Rough figures, taken from calculations and perturbed at random.

For reference, the approximate r²SCAN+rVV10 with HSE06 band edges conduction-band offset (film minus the substrate) for the LaYO3(100) [Pnma]/Mg3P2(110) [Ia-3] interface is about 2.37 eV.
The predicted conduction-band offset (film minus the substrate) for the GeS(100) [Pnma]/TiS2(0001) [P-3m1] interface, using approximate r²SCAN+rVV10 with HSE06 band edges, is 1.5 eV.
For reference, the approximate r²SCAN+rVV10 with HSE06 band edges conduction-band offset (film minus the substrate) for the BaSiO3(001) [P2_12_12_1]/ZnTe(110) [F-43m] interface is about 1.3 eV.
The value we adopt for the approximate r²SCAN+rVV10 with HSE06 band edges conduction-band offset (film minus the substrate) of the InGaO3(0001) [P6_3/mmc]/Ba5Ta4O15(0001) [P-3m1] interface is about -1.5 eV.
As for the CdS(10-10) [P6_3mc]/HfO2(11-1) [P2_1/c] interface, the conduction-band offset (film minus the substrate) with approximate r²SCAN+rVV10 with HSE06 band edges comes out at about -1.54 eV.
Approximate r²SCAN+rVV10 with HSE06 band edges conduction-band offset (film minus the substrate) for the CaZn2P2(0001) [P-3m1]/Bi2Te3(0001) [R-3m] interface: 1.20 eV.
Q: What is the approximate r²SCAN+rVV10 with HSE06 band edges conduction-band offset (film minus the substrate) for the LaAlO3(10-14) [R-3c]/SrTa2O6(100) [Pnma] interface? A: about 0.54 eV.
Evaluating the conduction-band offset (film minus the substrate) for I4/mmm SrO2(001) on I-42m Zr3GeO8(001) with approximate r²SCAN+rVV10 with HSE06 band edges gives about 0.26 eV.
The predicted conduction-band offset (film minus the substrate) for the Lu2O3(110) [Ia-3]/LaAlO3(110) [Pm-3m] interface, using approximate r²SCAN+rVV10 with HSE06 band edges, is about 1.07 eV.
The approximate r²SCAN+rVV10 with HSE06 band edges conduction-band offset (film minus the substrate) for the PtS(101) [P4_2/mmc]/HfS3(001) [P2_1/m] interface is 1.18 eV.
For the GeS(100) [Pnma]/SnO2(110) [P4_2/mnm] interface, the conduction-band offset (film minus the substrate) at the approximate r²SCAN+rVV10 with HSE06 band edges level of theory is 1.50 eV.
Modelling the HfO2(100) [Pca2_1]/BAs(110) [F-43m] interface with approximate r²SCAN+rVV10 with HSE06 band edges, one finds that the conduction-band offset (film minus the substrate) is about 0.42 eV.
The approximate r²SCAN+rVV10 with HSE06 band edges data give the conduction-band offset (film minus the substrate) for the PbO(100) [Pbcm]/AlP(110) [F-43m] interface as about 1.80 eV.
This section concerns the KBr(100) [Fm-3m]/Te(10-10) [P3_121] interface, whose conduction-band offset (film minus the substrate) in approximate r²SCAN+rVV10 with HSE06 band edges is about 2.55 eV.
